Values estimated by a neural network for known or invented materials.

Formula	Symmetry	Functional	Remark	Result
Li3B7O12	P-1	ML-G0W0 with spin-orbit coupling	-	estimated band gap Eg 9.55 eV
Fe3CoSi2	Fm-3	ML-r2SCAN	-	B0 204 GPa
β-Al0.75In0.5Ga0.75O3/β-(In0.125Ga0.875)2O3 heterojunction on a (−201) β-Ga2O3 substrate	-	an ML model of a dielectric-dependent hybrid+SOC	this method failed a lab check	valence-band offset (β-Al0.75In0.5Ga0.75O3 minus β-In0.25Ga1.75O3) 0.15 eV
Sc15As8	P-4m2	ML-r2SCAN, quasi-harmonic to first order	-	r²SCAN orientation-averaged coefficient of linear thermal expansion at 300 K 11.6 10⁻⁶/K